{"formula": "NiPtTe2 (01-12)", "sg": "#160", "xc": "ML-r2SCAN meta-GGA", "surface energy [J/m²]": 0.4}